# Machine-learning estimates

ML-r²SCAN run on HfZr₃Co₄ (space group P4mm, no. 99) finished: bulk modulus K = 139 GPa
ML-r²SCAN run on Er₂PdAl₃ (space group R3̄m, no. 166) finished: bare plasma frequency ω_pl = 4.56 eV